| compound | symmetry | functional | C44 [GPa] |
|---|---|---|---|
| BiSn2Sr2 | P4/mbm, tetragonal | ML-r2SCAN+rVV10 | 22.3 |